# Properties predicted by machine learning for possibly hypothetical materials

Formula; Symmetry; Method; Remark; Predicted energy band gap [eV]
Ca₄MgRu₅O₁₆; Pmmm; ML-HSE06; -; 0.0
CaPbH₂SeO₃; P2₁/c; ML-HSE06; -; 3.0
YPaN₂Te; I4mm; ML-HSE06; -; 1.8
Cd₃MnFe₄Ga₄S₁₆; P4̄2m; ML-HSE06; -; 2.2
CsSrCaH₃S; P4/nmm; ML-HSE06; -; 3.7
Cd₂Ga₂O₅; Pbca; ML-HSE06; -; 2.5
Sm₃Al₃Zn₉BP₁₃; P2₁; ML-HSE06; 4f levels left out; 1.1
U₂Cu₃Te₁₀Rh₂; Cmcm; ML-HSE06; -; 0.0
Ca₂InVO₆; P2₁/c; ML-HSE06; -; 3.3
MnTiS4; F222; ML-HSE06; -; 0.6
LuWO₄Cl; P1̄; ML-HSE06; -; 4.7
Sc2Cr3S12; C2/m; ML-HSE06; -; 0.3
KC₂Se₂O₆F₆; P1̄; ML-HSE06; -; 3.2
Mg₃Zn₂Cu₂InSb₄; Pm; ML-HSE06; -; 0.0
Ta₂Se₃S₆; P6̄m2; ML-GW (G₀W₀@r²SCAN); -; 1.1
MgSnAsP; Cc; ML-HSE06; -; 1.7
Ag₄P₃H₂O₁₂; P3̄; ML-HSE06; -; 0.6
Rb2CePuSe4; P2/m; ML-G0W0 with spin-orbit coupling; -; 2.0
Cr₄Rh₂Ir₃; C2/m; ML-HSE06; -; 0.0
Tl₂SeOF₄; Cmcm; ML-HSE06; -; 4.7
Sc₄CPd; I4₁md; ML-HSE06; -; 0.0
HfZnPN; R-3m; ML-HSE06; -; 0.7
Ba₃MoN₄; Pnma; ML-HSE06; -; 2.9
Mg₂HgO₂(SO₄); P1̄; ML-HSE06; -; 4.0
V₂CoReO₉; I4̄2d; ML-HSE06; -; 1.9
Ba₄BiSbO; P1̄; ML-HSE06; -; 1.3
Ra₂InCrTe₅; Cmc2₁; ML-HSE06; -; 0.7
TlNiF₅; C2/c; ML-HSE06; -; 3.0
Cu₃Cr₃S₈; P3̄m1; ML-HSE06; -; 0.0
ScYGe₃O₉; R3̄; ML-DD-r²SCANH with spin-orbit coupling; -; 7.1
La3AgAsPt3; I4mm; ML-HSE06; -; 0.0
KGe₂P₃; C2/c; ML-HSE06; -; 1.4